Estimates only: a machine-learned model predicted what each named method would give, and no value below is a calculation or measurement. Some random noise has been added.

For a single B interstitial located at the Si(100)/a-Ta0.7La0.3O2.2 boundary (remark: an idealized interface; a learned potential made the glass), the dopant segregation energy (best interface site relative to the semiconductor interior, negative if the interface is preferred) at the ML-r2SCAN meta-GGA level of theory is -2.6 eV.
This section concerns the (As_O + Ti_i) complex in m-hafnium oxide, whose binding energy (positive if they attract) (between neutral defects) in ML-HSE06 hybrid DFT is about 3.8 eV.
With ML-r2SCAN meta-GGA, the relaxed film-substrate work of separation for an interface holding O at 5.1 atoms per nm² between Os(0001) and fluorite-type PbF2(110) (remark: not checked against measurements) is 0.2 J/m^2.
For reference, the ML-HSE06 hybrid DFT defect binding energy (pair and separate parts all uncharged, positive means bound) for a complex of substitutional As on the Se site and one Sb atom in place of a host Se atom at nearest-neighbour separation in WSe2 monolayer is about 0.8 eV.
For the binding energy Eb (> 0 is attractive) for neutral defects of a pair made of sodium on the germanium site and a platinum interstitial in zinc-blende Si0.5Ge0.5 (F-43m, alloy with ordered site occupancy), ML-HSE06 hybrid DFT yields 3.2 eV.
Checked the ML-HSE06 hybrid DFT total binding energy for the TeBi2V cluster in α-Ge (remark: all defects neutral) and got 5.7 eV.
For Rh(111) on MnP-type PtSi(011) with F at a coverage of 0.21 ML trapped beneath the film (remark: this method has passed no lab check, and failed one on pairs that react), the film-substrate work of separation (including relaxation, with the impurity remaining on the surface where it is more stable) at the ML-r2SCAN+rVV10 level of theory is 1.8 J/m^2.
For interstitial B located at the Si(100)/RuZn3 boundary (remark: an idealized interface), the segregation energy (dopant energy at the best interface site minus that inside the semiconductor) expected from ML-r2SCAN meta-GGA is -3.8 eV.
This section concerns a pair made of N replacing P and an interstitial Ni atom (N_P–Ni_i) in zinc blende InP (No. 216), whose binding energy for neutral pair from neutral constituents (positive if bound) in ML-HSE06 hybrid DFT is about 0.9 eV.
